Predictions of a model fitted to DFT for materials that may not exist (not calculations)

Yb2Cu2O5 in Pna2_1 was studied in ML-r²SCAN, where its electronic permittivity equals 5.3. Within ML-r²SCAN and r²SCAN+rVV10, In2TeSe2 in I4_1md is found to have an electronic permittivity of 6.0. Within ML-r²SCAN, Sr3EuCO3F6 in P-6c2 is found to have an electronic permittivity of 2.7. Al2Ge2O7 in C2/c was studied in ML-HSE, where its electronic permittivity equals 2.9. Within ML-HSE06, on the structure from r²SCAN, ScAlBi2Te2O12 in P312 is found to have an electronic permittivity of 4.3. Sr3V2H2O5 in P-1 was studied in ML-r²SCAN, where its electronic permittivity by r2SCAN equals 5.2. GdY2SbO7 in Cmcm was studied in ML-HSE, where its electronic permittivity equals 3.8. AgVWS6 in P-1 was studied in ML-r²SCAN, where its electronic permittivity by r2SCAN equals 11. AlGeTe3 in R-3 was studied in ML-r²SCAN, where its electronic permittivity by r2SCAN equals 10. CsGa3S5 in P2_1/c was studied in ML-HSE, where its electronic permittivity equals 4.3. Within ML-HSE, Sr2ZrSnO6 in Fm-3m is found to have an electronic permittivity of 3.8. Within ML-HSE, La3AlOSe5 in Pnma is found to have an electronic permittivity of 6.7. Within ML-r²SCAN, ZrZnS3 in P6_3/m is found to have an electronic permittivity of 7.0. Within ML-r²SCAN, SrCa2Al6C6 in Pnma is found to have an electronic permittivity by r2SCAN of 8. Within ML-r²SCAN, AgSrCdAlSe4 in Pc is found to have an electronic permittivity of 5.8. La9Cd7Ga7Se21S5 in I4_1/a was studied in ML-r²SCAN and r²SCAN+rVV10, where its electronic permittivity equals 8. CsRbInSb2 in Cmcm was studied in ML-HSE, where its electronic permittivity equals 7.4. Sr2LaHg2GaO7 in Ima2 was studied in ML-r²SCAN and HSE06, where its electronic permittivity equals 4.2. Tm(SeO3)F in P21/c was studied in ML-r²SCAN, where its electronic permittivity equals 3.4. FrRbMgZnF6 in Pnma was studied in ML-HSE, where its electronic permittivity equals 2.3. BaV2Cu8P4O21 in P42_12 was studied in ML-HSE06, on the structure from r²SCAN+U, where its electronic permittivity equals 3.7. ordered Mg0.5Hg0.5S in I-42d was studied in ML-r²SCAN, where its electronic permittivity by r2SCAN equals 5.5. Within ML-HSE, ScHfWO6 in P42nm is found to have an electronic permittivity of 4.8. Mn2CrTe3 in Ima2 was studied in ML-HSE, where its electronic permittivity equals 7.8. Within ML-r²SCAN, MgZn2Te3 in Imm2 is found to have an electronic permittivity by r2SCAN of 6.7. Rb2AuVS4 in Fddd was studied in ML-r²SCAN and r²SCAN+rVV10, where its electronic permittivity equals 4.8. BiCdO2Br in I4mm was studied in ML-r²SCAN, where its electronic permittivity by r2SCAN equals 5.2. Within ML-r²SCAN, ordered LiAl0.5In0.5Te0.5Se1.5 in C2/m is found to have an electronic permittivity by r2SCAN of 5.3. Within ML-r²SCAN, NaGaBr4 in I-4 is found to have an electronic permittivity by r2SCAN of 2.9. Within ML-r²SCAN, Mg3Te2Se in P6_3/mmc is found to have an electronic permittivity of 7.0. Rb4LaGa2As6P6 in Cm was studied in ML-r²SCAN, where its electronic permittivity by r2SCAN equals 6.8. Ba2Y2Si4O13 in C2/c was studied in ML-HSE, where its electronic permittivity equals 2.9.